Estimates for ideal, clean interfaces

| Formula | Theory | Remark | Work of separation [J/m²] |
|---|---|---|---|
| orthorhombic Ti6Ge5(010)/orthorhombic InI(001) stack | ML-predicted r²SCAN+rVV10 | this method failed a lab check: work of separation | 1.1 |
| orthorhombic KO(110)/fergusonite GdNbO4(110) stack | ML-predicted r²SCAN+rVV10 | - | 1.4 |